Approximate values: calculated results with some random noise added.

If you need the binding energy (positive if they attract) (Ga_Ge(-1) + S_Ge(+1) → Ga_Ge–S_Ge(0)) for S on a lattice site neighboring Ga on a lattice site in diamond-cubic Ge (No. 227), approximate hybrid DFT (HSE06) gives about 0.63 eV.
Density functional theory with approximate DFT (r2SCAN) puts the segregation energy (from the interior of InP) for a substitutional Ge impurity (Ga or In site) at the In0.5Ga0.5As/InP(001) interface (0.72×10¹⁴ per cm²) at about -0.3 eV.
Approximate r²SCAN+rVV10 work of separation for a film of hexagonal Si3N4(0001) on cubic C(111): about 5.60 J/m².
The approximate DFT (r2SCAN) migration barrier (in all three dimensions) for Mg migration by the vacancy mechanism in Ag (Fm-3m, fcc, on Ag's site, paired with a vacancy of Ag) is about 0.92 eV.
The table lists the approximate r²SCAN+rVV10 work of separation for Pm-3m HfIr3(100) on Fm-3m PaAs(100) as about 5.48 J/m².
